Learned estimates of DFT results for materials that may not exist (not calculations)

Calculations on the potassium copper oxide K$_2$CuO$_3$ [#63] with ML-r2SCAN yield a magnetisation of 0.00 T.
With ML-r2SCAN with HSE06 band edges, we obtain for YIr on Si(111), with segregated Mg (remark: this method failed a lab check) a hole barrier of 0.7 eV.